Surrogate-model predictions

Crystal & Method & Remark & Work of separation [J/m2] \\
\hline
film of orthorhombic Ca$_{3}$SiO(100) on cubic MgSe$_{2}$(110) & ML-estimated r²SCAN+rVV10 & - & 2.37 \\
film of monoclinic In$_{2}$Si$_{2}$O$_{7}$(010) on tetragonal SnO$_{2}$(100) & ML-estimated r²SCAN+rVV10 & - & 0.95 \\
film of orthorhombic CrB$_{4}$(101) on orthorhombic Cr$_{3}$C$_{2}$(100) & ML-estimated r²SCAN+rVV10 & - & 4.49 \\
film of tetragonal CoSn$_{2}$(110) on tetragonal Nb$_{3}$B$_{2}$(110) & ML-estimated r²SCAN+rVV10 & - & 3.22 \\
Pbam Ru5Si3(010) on Pnma LaAsTe(100) & ML-estimated r²SCAN+rVV10 & this method failed a lab check: work of separation & 1.83 \\
film of tetragonal MnPt(101) on rhombohedral MoS$_{2}$(0001) & ML-estimated r²SCAN+rVV10 & this method failed a lab check: work of separation & 0.95 \\
Fm-3m HfN(100) on P6/mmm YSi2(10-10) & ML-estimated r²SCAN+rVV10 & - & 1.83 \\
Pm-3m TiRe(111) on P63/mmc Ti2GaN(10-10) & ML-estimated r²SCAN+rVV10 & - & 2.84 \\
Pm-3m FeCo(110) on P-3m1 ThCu2P2(10-11) & ML-estimated r²SCAN+rVV10 & this method failed a lab check: work of separation & 2.85 \\
P4/mmm TiAlN2(001) [rock salt (100)] on Pm-3m Ni3Si(110) & ML-estimated r²SCAN+rVV10 & - & 3.66 \\
Fd-3m PrMg2(111) on P21/m MoTe2(001) & ML-estimated r²SCAN+rVV10 & - & 1.57 \\
film of rhombohedral PdCoO$_{2}$(0001) on hexagonal Pd$_{2}$Ge(11-21) & ML-estimated r²SCAN+rVV10 & - & 4.12 \\
film of tetragonal NbAs(103) on cubic CdTe(110) & ML-estimated r²SCAN+rVV10 & this method failed a lab check: work of separation & 0.51 \\
film of tetragonal TaRu(101) on hexagonal LiNbO$_{2}$(0001) & ML-estimated r²SCAN+rVV10 & this method failed a lab check: work of separation & 0.96 \\
P4132 Ta3Al2C(100) on P2/c ScNbO4(010) & ML-estimated r²SCAN+rVV10 & this method failed a lab check: work of separation & 2.05 \\
film of monoclinic TaTe$_{2}$(20-1) on tetragonal Hf$_{2}$Ge(112) & ML-estimated r²SCAN+rVV10 & - & 1.71 \\